Predictions of a model fitted to DFT for known or invented materials (not first-principles results).

compound  functional  remark  result
SrTiO3/AgNb0.5Ta0.5O3, pseudomorphic on NdGaO3(001)  an ML model of a dielectric-dependent hybrid + SOC  this method failed a lab check  conduction band offset of AgTa0.5Nb0.5O3 with respect to SrTiO3 -0.4 eV
β-Ga2O3/β-Ga1.75Al0.25O3, pseudomorphic on β-Al1.5In0.5O3(001)  an ML model of a dielectric-dependent hybrid + SOC  this method failed a lab check  conduction band offset of β-Al0.25Ga1.75O3 with respect to β-Ga2O3 0.2 eV
β-Al0.25In0.5Ga1.25O3/β-Ga0.5Al1.5O3, pseudomorphic on β-Al0.25In0.25Ga1.5O3(001)  an ML model of a dielectric-dependent hybrid + SOC  this method failed a lab check  conduction band offset of β-Al1.5Ga0.5O3 with respect to β-Al0.25In0.5Ga1.25O3 1.3 eV
Y0.5La0.5GaO3/AgTaO3, pseudomorphic on NdGaO3(001)  an ML model of a dielectric-dependent hybrid + SOC  this method failed a lab check  conduction band offset of AgTaO3 with respect to La0.5Y0.5GaO3 -2.0 eV
BaHf0.5Ti0.5O3/BaHf0.5Sn0.5O3 on BaSnO3(001)  an ML model of a dielectric-dependent hybrid + SOC  this method failed a lab check  conduction band offset of BaHf0.5Sn0.5O3 with respect to BaHf0.5Ti0.5O3 2.2 eV
NaTaO3/PbSnO3, pseudomorphic on LSAT(001)  an ML model of a dielectric-dependent hybrid + SOC  this method failed a lab check  conduction band offset of PbSnO3 with respect to NaTaO3 -0.3 eV
β-In0.5Al0.5GaO3/β-Al1.25In0.5Ga0.25O3, pseudomorphic on β-AlGaO3(001)  an ML model of a dielectric-dependent hybrid + SOC  this method failed a lab check  conduction band offset of β-Al1.25In0.5Ga0.25O3 with respect to β-Al0.5In0.5GaO3 0.5 eV
AgTaO3/SrSnO3, pseudomorphic on SrTiO3(001)  an ML model of a dielectric-dependent hybrid + SOC  this method failed a lab check  conduction band offset of SrSnO3 with respect to AgTaO3 0.2 eV
β-Al0.75In0.5Ga0.75O3/β-Al0.25In0.25Sc1.5O3, pseudomorphic on β-Ga2O3(001)  an ML model of a dielectric-dependent hybrid + SOC  this method failed a lab check  conduction band offset of β-Al0.25In0.25Sc1.5O3 with respect to β-Al0.75In0.5Ga0.75O3 1.3 eV
Pb0.5Sr0.5TiO3/Ag0.5K0.5NbO3, pseudomorphic on PbTiO3(001)  an ML model of a dielectric-dependent hybrid + SOC  this method failed a lab check  conduction band offset of K0.5Ag0.5NbO3 with respect to Sr0.5Pb0.5TiO3 -0.6 eV
PbHfO3/Pb0.5Ba0.5ZrO3, pseudomorphic on Ba0.5Pb0.5ZrO3(001)  an ML model of a dielectric-dependent hybrid + SOC  this method failed a lab check  conduction band offset of Ba0.5Pb0.5ZrO3 with respect to PbHfO3 0.8 eV
β-Al0.25In0.5Ga1.25O3/β-Ga2O3, pseudomorphic on β-Ga2O3(001)  an ML model of a dielectric-dependent hybrid + SOC  this method failed a lab check  conduction band offset of β-Ga2O3 with respect to β-Al0.25In0.5Ga1.25O3 0.2 eV
β-Al1.25Ga0.75O3/β-Al0.75Ga1.25O3 on β-Al0.25Ga1.75O3(010)  an ML model of a dielectric-dependent hybrid + SOC  this method failed a lab check  conduction band offset of β-Al0.75Ga1.25O3 with respect to β-Al1.25Ga0.75O3 -0.5 eV
Ca0.5Pb0.5Zr0.75Sn0.25O3/Ba0.5Ca0.5Zr0.25Hf0.75O3 on BaSnO3(001)  an ML model of a dielectric-dependent hybrid + SOC  this method failed a lab check  conduction band offset of Ba0.5Ca0.5Zr0.25Hf0.75O3 with respect to Ca0.5Pb0.5Zr0.75Sn0.25O3 0.1 eV
NaTaO3/YScO3 on KTa0.5Nb0.5O3(001)  an ML model of a dielectric-dependent hybrid + SOC  this method failed a lab check  conduction band offset of YScO3 with respect to NaTaO3 2.6 eV
La0.5Y0.5ScO3/SrZr0.75Hf0.25O3 on LaScO3(001)  an ML model of a dielectric-dependent hybrid + SOC  this method failed a lab check  conduction band offset of SrZr0.75Hf0.25O3 with respect to La0.5Y0.5ScO3 -0.8 eV